{"compound": "amorphous 64.8TiO₂–23.5HfO₂–11.7Al₂O₃ (mol%)", "method": "ML-r2SCAN", "remark": "a learned potential made the glass", "static dielectric constant": 21.9}
{"compound": "NbPd₃/α-Ga₂O₃(0001) metal-semiconductor junction", "method": "ML-r2SCAN", "interface energy [J/m²]": 0.97}
{"compound": "Ca5MgZn2Te3Se5", "space_group": "Cm", "method": "ML-r2SCAN+rVV10", "energy of formation [eV/atom]": -1.65}
{"compound": "ScRbSn₂Se₄", "space_group": "P2/m", "method": "ML-r2SCAN+rVV10", "shear modulus [GPa]": 27.0}
{"compound": "Mo₃P/GaN(0001̄) metal-semiconductor junction", "method": "ML-r2SCAN with HSE06 band edges", "remark": "this method failed a lab check", "electron barrier [eV]": 0.77}
{"compound": "CdZn2P2", "space_group": "P4", "method": "ML-HSE06", "electronic permittivity": 11.6}
{"compound": "Cs₃Li₁₈Dy₄Ta₃O₂₄", "space_group": "R3̄m", "method": "ML-r2SCAN", "remark": "4f levels left out", "estimated band gap [eV]": 4.26}
{"compound": "Ac₂Ag₃Al₅", "space_group": "P4mm", "method": "ML-r2SCAN", "plasma frequency [eV]": 4.42}
{"compound": "Na₂Tl₂H₇Cl", "space_group": "P2₁2₁2", "method": "ML-r2SCAN", "static permittivity": 13.1}
{"compound": "ScIrBi", "space_group": "F4̄3m", "system": "(110) face", "method": "ML-r2SCAN", "work function [eV]": 4.00}
{"compound": "SmLu₃O₆", "space_group": "Ia3̄", "method": "ML-HSE06", "remark": "4f levels left out", "estimated band gap [eV]": 5.28}
{"compound": "RbNa2LiZn4F12", "space_group": "P4/mmm", "system": "(113) surface, from the bulk band edges", "method": "ML-HSE06", "ionization energy [eV]": 8.46}
{"compound": "ZrIr", "space_group": "Pnma", "system": "(211) surface", "method": "ML-r2SCAN", "work function [eV]": 3.98}
{"compound": "AgPH₂S₄", "space_group": "Pnnm", "method": "ML-r2SCAN+rVV10", "remark": "without LO-TO splitting", "top optical phonon [cm-1]": 1989}
{"compound": "Li₄Pt₃", "space_group": "I4/mmm", "system": "(001) face", "method": "an ML model of the study of adsorption in HSE06 (starting from r2SCAN's structures)", "adsorption energy of OH by HSE06 [eV]": -0.84}
{"compound": "monolayer MoSe2 on PtTe2", "method": "ML-r2SCAN+rVV10 with HSE06 band edges", "remark": "this method failed a lab check", "electron barrier [eV]": 0.62}
{"compound": "LaScₓY₁₋ₓO₃ (x = 0.75)/KTaO₃ interface on a (001) Y₀.₅Bi₀.₅Sc₀.₂₅Lu₀.₇₅O₃ substrate", "method": "an ML model of a dielectric-dependent hybrid with spin–orbit coupling", "remark": "this method failed a lab check", "electron barrier from the first layer into the second [eV]": -2.66}
{"compound": "GdNbO4", "space_group": "P2/c", "system": "Gd on Nb's site", "method": "ML-HSE06", "remark": "further charges may be stable", "transition level above valence band (0/-1) [eV]": 0.96}
{"compound": "Hf3Ti on amorphous HfSiO4", "method": "ML-r2SCAN", "remark": "a learned potential made the glass; this method failed a lab check", "effective work function [eV]": 3.92}
{"compound": "NaNbN2", "space_group": "Pna21", "system": "(120) surface", "method": "ML-r2SCAN+rVV10", "ionization energy [eV]": 3.60}
{"compound": "Ga4Ir5", "space_group": "R-3m", "method": "ML-r2SCAN", "shear modulus [GPa]": 94}
{"compound": "Hf₆MnIr₅", "space_group": "Cmmm", "method": "ML-r2SCAN", "plasma frequency [eV]": 4.71}
{"compound": "In₀.₁₈₇₅Al₀.₆₂₅Ga₀.₁₈₇₅As₀.₂₅Sb₀.₇₅/InAs interface on a (001) InAs substrate", "method": "ML-HSE06 with spin–orbit coupling", "remark": "this method failed a lab check", "hole barrier from the first layer into the second [eV]": 0.26}
{"compound": "NaCl(001) with an Ag(001) overlayer", "method": "ML-r2SCAN+rVV10", "remark": "this method failed a lab check", "work of separation [J/m²]": 0.38}